GaBa$_{2}$Ge$_{5}$Te$_{7}$ (No. 11)
functional: ML-r2SCAN+rVV10
product of resistivity and electron mean free path along the most favourable axis: 59.1 ×10⁻¹⁶ Ω m²

Bi$_{3}$Ag$_{5}$Ca$_{2}$ (No. 36)
functional: ML-r²SCAN
product of resistivity and electron mean free path along the most favourable axis: 34.6 ×10⁻¹⁶ Ω m²

Co$_{3}$Au$_{4}$ (No. 148)
functional: ML-r²SCAN
product of resistivity and electron mean free path along the most favourable axis: 11.6 ×10⁻¹⁶ Ω m²

IrRu$_{5}$La$_{6}$ (No. 71)
functional: ML-r²SCAN
product of resistivity and electron mean free path along the most favourable axis: 13.4 ×10⁻¹⁶ Ω m²